Surrogate-model predictions

* monoclinic HfO2, fluorine replacing an oxygen atom next to niobium on the hafnium site: estimated HSE06 binding energy (positive if they attract) (Fermi level at mid-gap) -0.31 eV
* HfSiO4 (I41/amd), interstitial Co atom in the +3 charge state, zircon-type: ML-predicted r2SCAN diffusion barrier 1.07 eV
* Al2O3 (R-3c), interstitial Cu atom with charge 0, corundum: ML-HSE06 rate-limiting migration barrier 1.44 eV
* tetragonal SrTiO3, P substituting for Sr next to a single Cl atom replacing O: ML-HSE06 (remark: shallow levels aren't counted) energy of the +4/+2 transition above the valence band top 1.88 eV
* rock-salt MgO, B replacing a Mg atom paired with Y substituting for Mg: ML-HSE06 binding energy when E_F lies at the valence band's top 0.07 eV
* monoclinic ZrO2 (P21/c), 1NN complex of the Si_O substitutional defect with Ta substituting for Zr: estimated HSE06 (remark: shallow levels aren't counted) location of ε(+7/+5) above the valence band edge 2.14 eV
* beta-Ga2O3, Sn substituting for Ga next to interstitial Li: surrogate HSE06 binding energy (positive if they attract) (Sn_Ga(+1) + Li_i(+1) → Sn_Ga–Li_i(+2)) -0.39 eV
* HfZrO4 (Pc), Ca_Zr-Y_Hf complex, an ordered alloy: surrogate HSE06 (remark: shallow levels aren't counted) position of the +1/0 level above the VBM 0.64 eV
* β-Si3N4, sulfur substituting for nitrogen paired with interstitial potassium: surrogate HSE06 binding energy associated with S_N(+1) + K_i(+1) → S_N–K_i(+2) -0.51 eV
* hexagonal La2O3 (P-3m1), S_O-V_La complex: ML-estimated HSE06 equilibrium binding energy at mid-gap 1.22 eV
* diamond cubic Si, nearest-neighbour pair of N substituting for Si and the Cr-on-Si substitution: ML-HSE06 (remark: shallow levels aren't counted) ε(+1/0) measured down from the conduction band edge 0.4 eV
* wurtzite AlN (P63mc), La substituting for Al directly beside Te occupying one N site: ML-estimated HSE06 complex binding energy with E_F at mid-gap 0.37 eV
* InGaZnO4 (P2/m), Lu_Zn-F_i complex, an ordered alloy: estimated HSE06 complex binding energy, Lu_Zn(+1) + F_i(0) → Lu_Zn–F_i(+1) 0.54 eV
* zinc-blende GaSb, single H interstitial with substitutional Te on the Sb site as its nearest neighbour: surrogate HSE06 (remark: shallow levels aren't counted) transition level above valence band (+2/0) 0.05 eV
* SiC (P63mc), Ba migration by the vacancy mechanism, 4H, on Si's site, paired with a vacancy of Si, charge -4: ML-HSE06 migration barrier 3.84 eV
* cubic scandium sesquioxide (Ia-3), vanadium at an interstitial site adjacent to Be at an interstitial site: ML-predicted HSE06 (remark: shallow levels aren't counted) double donor level (+/2+) above E_v 4.16 eV
* BeO (P63mc), interstitial Lu diffusion, wurtzite, charge +3: estimated r2SCAN energy barrier for diffusion (excluding formation) 2.37 eV
* zinc-blende ZnS (F-43m), interstitial Na next to interstitial vanadium (V, which isn't a vacancy): surrogate HSE06 binding energy (positive if they attract) (Na_i(+1) + vanadium_i(+1) → Na_i–vanadium_i(+2)) -0.22 eV
* Ge-I, Be on the Ge site paired with a N interstitial: ML-HSE06 binding energy when E_F lies at the valence band's top 1.35 eV
* zinc-blende GaAs, vacancy-mediated Li_Ga (V_Ga partner) carrying total charge -5: ML-r2SCAN migration barrier 1.76 eV
* wurtzite GaN, complex of barium in place of one gallium atom and interstitial carbon: ML-HSE06 binding energy, neutral complex from neutral partners 2.08 eV
* InP, Ru atom at an interstitial site with charge +4, zinc-blende: estimated r2SCAN migration barrier 1.89 eV
* zinc-blende ZnTe, Ga occupying one Zn site immediately neighbouring one P atom in place of a host Te atom: ML-predicted HSE06 binding energy associated with Ga_Zn(+1) + P_Te(-1) → Ga_Zn–P_Te(0) 0.64 eV
* cubic BN, Be on B's site next to interstitial Na: estimated HSE06 energy gain upon Be_B(-1) + Na_i(+1) → Be_B–Na_i(0) 1.15 eV